A fitted model's guesses for real and hypothetical materials (not simulated directly).

When Na2BeBr4 [Pnma, #62] (T = 300 K) is calculated with ML-r²SCAN+rVV10, the isotopically pure lattice thermal conductivity is 0.8 W/(m K).